ML estimates for possibly hypothetical materials (not first-principles results)

compound  symmetry  method  solar absorptance of an opaque sample [%]
Al3NiPt2ZnGa2  Amm2  ML-DFT-r2SCAN  34
Ag$_{2}$Cu$_{7}$In$_{5}$Sr$_{5}$  P222$_{1}$  ML-DFT-r2SCAN  35
Tc$_{6}$Co$_{11}$HfGe$_{2}$B$_{2}$  P-31c  ML-DFT-r2SCAN  39
Ir$_{2}$TaHfCa  I-4m2  ML-DFT-r2SCAN  51
ZnMo$_{3}$N  Pm-3m  ML-DFT-r2SCAN  36
Mo$_{14}$VZr  Cmmm  ML-DFT-r2SCAN  33
Al$_{4}$Sr$_{2}$La  Immm  ML-DFT-r2SCAN  50
Rh$_{4}$Zn$_{3}$PtSr$_{2}$  P-4m2  ML-DFT-r2SCAN  39
Rh$_{2}$Pd$_{2}$Ta$_{5}$Ba$_{5}$  I4/mmm  ML-DFT-r2SCAN  50
SnTaPd$_{2}$  P4/mmm  ML-DFT-r2SCAN  40
Ga$_{4}$Pd$_{2}$Y$_{5}$  Pbam  ML-DFT-r2SCAN  43
Rh$_{2}$IrCrNb$_{2}$Ta$_{2}$  I4/mmm  ML-DFT-r2SCAN  39
MgRh5Zn6  Immm  ML-DFT-r2SCAN  40
La$_{16}$V$_{3}$Si$_{12}$Sn$_{8}$Pt$_{9}$  C2  ML-DFT-r2SCAN  50
TaNbNiS3O3  Cmm2  ML-r²SCAN+rVV10  68
V$_{9}$Tc$_{6}$Ge$_{2}$Au$_{3}$  P-62m  ML-DFT-r2SCAN  37
Nb2NiSn5  Cmcm  ML-r²SCAN+rVV10  42
Zr$_{5}$Ir$_{4}$Cu  P4/mmm  ML-DFT-r2SCAN  38
BiPd$_{6}$Ba$_{12}$  Im-3  ML-DFT-r2SCAN  54
Pd$_{2}$Sr$_{2}$Ba  P4/mbm  ML-DFT-r2SCAN  49
Sn$_{3}$In$_{8}$Ag$_{2}$  C2/m  ML-DFT-r2SCAN  17
CCu$_{3}$Mn$_{4}$O$_{12}$  Im-3  ML-r²SCAN+U  72
BaInSn  P63/mmc  ML-DFT-r2SCAN  51
Mn$_{3}$Zr$_{4}$  P6$_{3}$/m  ML-DFT-r2SCAN  39
La$_{10}$Si$_{6}$Sn$_{2}$Ge$_{9}$Ir$_{3}$  Cmm2  ML-DFT-r2SCAN  47
Al$_{4}$Au$_{6}$La  C2/m  ML-DFT-r2SCAN  34
Sc$_{2}$Ge$_{5}$GaB$_{2}$  Cc  ML-DFT-r2SCAN  41
ZnPd$_{7}$As$_{2}$  I4/mmm  ML-DFT-r2SCAN  37
Si$_{4}$SnSbN$_{2}$  P-6m2  ML-DFT-r2SCAN  50
Ca$_{2}$PdBa$_{2}$  C2/m  ML-r²SCAN+rVV10  42
Al$_{2}$Ga$_{2}$Zn  Ibam  ML-DFT-r2SCAN  19
Ga$_{3}$Pd$_{2}$Sr$_{2}$  C2/m  ML-DFT-r2SCAN  42